Calculated results with some random noise added

| Compound | Space group | Case | Functional | Remark | Result |
|---|---|---|---|---|---|
| tetragonal SrTiO3 | I4/mcm | Mg on Ti's site next to Sc on Ti's site | approximate HSE06 | sensitive to the host's soft mode; the perfect host can distort, which the reference lacks; Mg_Ti–Sc_Ti(0) has rearranged away from the named sites; the host may rearrange around Mg_Ti–Sc_Ti(0); Mg_Ti–Sc_Ti(-1) has rearranged away from the named sites; the host may rearrange around Mg_Ti–Sc_Ti(-1) | transition level above valence band (0/-1) 0.68 eV |
| zircon-type HfSiO4 | - | sodium hopping between interstitial positions, 1+ charge state | approximate HSE06 | - | migration barrier (along [0 0 1]) 0.56 eV |
| zinc-blende GaP | - | germanium hopping between interstitial positions, 2+ charge state | approximate r2SCAN | - | migration barrier (in all three dimensions) 1.7 eV |
| hexagonal BN | - | silicon replacing boron next to carbon replacing nitrogen | approximate HSE06 | - | binding energy (positive if they attract) (between neutral defects) 2.43 eV |
| sapphire (Al2O3) | - | magnesium replacing aluminum next to gallium replacing aluminum | approximate HSE06 | - | binding energy (positive if they attract) (Fermi level at the valence band's top) -0.26 eV |
| β-Ga2O3 | - | hydrogen interstitial next to sulfur replacing oxygen | approximate HSE06 | S_O–H_i(+5) may not be converged; the host may rearrange around S_O–H_i(+5); S_O(+4) may not be converged; the host may rearrange around S_O(+4) | binding energy (positive if they attract) (S_O(+4) + H_i(+1) → S_O–H_i(+5)) -1.09 eV |
| ZrHfO4 | Pc | hydrogen interstitial next to fluorine replacing oxygen, an ordered alloy | approximate HSE06 | - | binding energy (positive if they attract) (F_O(-1) + H_i(-1) → F_O–H_i(-2)) 0.78 eV |
| polar orthorhombic HfO2 | Pca21 | nitrogen replacing oxygen next to nitrogen replacing oxygen | approximate HSE06 | N_O–N_O(+4) may not be converged | transition level below conduction band (+4/+3) 4.7 eV |